The following values are all machine-learning estimates of the named functional's results, rather than calculations or measurements. Some random noise has been added.

Modelling Ta substituting for Sr as a nearest neighbour of the N_i defect in SrTiO3 with surrogate HSE06, one finds that the pair binding strength (energy by which the neutral pair lies below its separate neutral constituents) is 4.9 eV.
The table lists the surrogate HSE06 defect binding energy (pair and separate parts all uncharged, positive means bound) for the 1NN complex of an interstitial N atom with the O interstitial in bulk 2H-WSe2 as 0.11 eV.
Density functional theory with surrogate HSE06 puts the neutral-pair binding energy (positive when the pair is more stable than its separate neutral parts) for the nearest-neighbour pair of one Cl atom adsorbed on the sheet and the vanadium adatom in monolayer WS2 at 4.7 eV.
Within the surrogate HSE06 approximation, the pair dissociation energy (energy needed to split the neutral pair into isolated neutral defects) for As substituting for Sb paired with a vacancy on the Sb sublattice at nearest-neighbour distance in GaSb takes the value 0.14 eV.
Surrogate HSE06 | the nearest-neighbour configuration of N substituting for As and one Pd atom in an interstitial position in AlAs (F-43m) | pair stabilization energy (energy saved by combining two neutral defects into a neutral complex) | 0.7 eV
Based on surrogate HSE06, the defect-pair binding energy (all species neutral, positive for attraction) for a single S interstitial and the Se_O substitutional defect on neighbouring sites in anatase TiO2 is estimated at 0.2 eV.
What does surrogate HSE06 give for the neutral-state binding energy of the nearest-neighbour pair of substitutional Bi on the Ca site and H substituting for F in CaF2? about 3.78 eV.
Using surrogate HSE06, we find that the pair stabilization energy (energy saved by combining two neutral defects into a neutral complex) for a complex of Cu at a site normally held by Te and one Fe atom adsorbed on the sheet at nearest-neighbour separation in monolayer MoTe2 is 1.3 eV.
The surrogate HSE06 prediction for the neutral complex binding energy of substitutional Pt on the C site adjacent to N occupying one C site in diamond is 3.9 eV.
Method: surrogate HSE06; property: pair dissociation energy (energy needed to split the neutral pair into isolated neutral defects); structure: a complex of the Nb interstitial and a single Hf atom replacing Al at nearest-neighbour separation in α-Al2O3; value: 1.4 eV.
With exchange and correlation described by surrogate HSE06, the binding energy (separated minus paired, all defects neutral) for H occupying one P site directly beside an interstitial Pt atom in GaP (F-43m) is about 2.97 eV.
Evaluating the neutral-state binding energy for a pair of adjacent defects in cubic BN comprising the Ba_B substitutional defect and a single Cr atom replacing B with surrogate HSE06 gives 0.94 eV.
In the surrogate HSE06 description of the P-on-O substitution with an interstitial Hf atom as its nearest neighbour in SiO2 (remark: all defects neutral), the pairwise binding energy is about 5.4 eV.
The neutral complex binding energy obtained with surrogate HSE06 for one Sb atom in place of a host Ti atom and Sr substituting for Ti in adjacent positions in the TiO2 (I41/amd) lattice is 3.4 eV.
